Properties predicted by machine learning for materials that may not exist (not calculations).

ML-r2SCAN run on Zr2BiAs (space group P6_3/mmc) finished: formation energy from the elements = -0.98 eV/atom
ML-r2SCAN run on Hf2GeO (space group P2) finished: formation energy from the elements = -1.68 eV/atom
ML-r2SCAN run on Sc3ZrN4 (space group Cmmm) finished: formation energy from the elements = -2.18 eV/atom
ML-r2SCAN+rVV10 run on Li2BaSiS4 (space group I-42m) finished: formation energy from the elements = -1.61 eV/atom
ML-r2SCAN+rVV10 run on Ba2H2S (space group P-3m1) finished: formation energy from the elements = -1.35 eV/atom
ML-r2SCAN run on MgScGaTiO6 (space group P2/m) finished: formation energy from the elements = -3.07 eV/atom
ML-r2SCAN run on Na3PO4 (space group R3c) finished: formation energy from the elements = -2.35 eV/atom
ML-r2SCAN+rVV10 run on Ni4ThCO4 (space group I4/mmm) finished: formation energy from the elements = -1.42 eV/atom